Estimated by a model fitted to DFT

## monoclinic HfO2 (P21/c), interstitial Co next to interstitial Cu
estimated HSE06 results
remark: shallow levels aren't counted
trap level Et − Ev (4+/5+): 0.94 eV